monoclinic BaAu$_3$GaS$_4$(001) (P2$_1$/c, No. 14)
functional: ML-DFT (r2SCAN)
ionization energy: 5.23 eV

rhombohedral Al$_4$SiCN$_4$(11$\bar{2}$0) (R3m, No. 160)
functional: ML-DFT (r2SCAN)
ionization energy: 5.10 eV

KTl2BrF2 (P21/m), (100) surface
functional: ML-r2SCAN+rVV10
ionization energy: 5.73 eV

hexagonal KBeP(10$\bar{1}$3) (P6$_3$/mmc, No. 194)
functional: ML-r2SCAN+rVV10
ionization energy: 3.08 eV

BiHgAlS4 (P4/nnc), (110) surface
functional: ML-r2SCAN+rVV10
ionization energy: 5.94 eV

orthorhombic GaSnGeAs(110) (Pmn2$_1$, No. 31)
functional: ML-r2SCAN+rVV10
ionization energy: 4.74 eV

HfSn2S4 (C2/m), (131) surface
functional: ML-r2SCAN+rVV10
ionization energy: 5.32 eV

rhombohedral Li$_2$BeCl$_4$(21$\bar{3}$1) (R$\bar{3}$, No. 148)
functional: ML-DFT (r2SCAN)
ionization energy: 7.66 eV

tetragonal PbBiO$_2$Br(105) (I4mm, No. 107)
functional: ML-DFT (r2SCAN)
ionization energy: 5.86 eV

Ge4Si5O18 (C2/c), (010) surface
functional: ML-r2SCAN+rVV10
ionization energy: 7.89 eV

orthorhombic ZnGe$_2$O$_5$(110) (Cmcm, No. 63)
functional: ML-DFT (r2SCAN)
ionization energy: 7.03 eV

triclinic LaBi$_3$Ni$_4$O$_{12}$(010) (P1, No. 1)
functional: ML-r2SCAN+U
ionization energy: 5.43 eV

tetragonal Al$_4$CuAg$_3$S$_8$(100) (P4$_1$2$_1$2, No. 92)
functional: ML-r2SCAN+rVV10
ionization energy: 5.64 eV

orthorhombic LaOH(100) (Pnma, No. 62)
functional: ML-DFT (r2SCAN)
ionization energy: 5.25 eV

orthorhombic Sr$_2$ZrTe$_4$(021) (Pbam, No. 55)
functional: ML-r2SCAN+rVV10
ionization energy: 4.53 eV

monoclinic Mg$_3$Ga$_{16}$Bi$_3$Sb$_{15}$(10$\bar{1}$) (P2$_1$/m, No. 11)
functional: ML-r2SCAN+rVV10
ionization energy: 4.50 eV